* (010)-oriented SrCr₇Nb₈C₁₆ surface [#2]: ML-r²SCAN γ_surf 1.38 J/m2